Formula & Space group & System & Method & Remark & Charge-state transition level (0/-) referenced to the VBM [eV] \\
\hline
Li₂BeSiSe₄ & Pnna & V_Si center & ML-r2SCAN+rVV10 with HSE06 band edges & further charges may be stable & 1.9 \\
Ba₄Hf₃O₁₀ & I4/mmm & Nb_Hf center & ML-r2SCAN with HSE06 band edges & further charges may be stable & 4.5 \\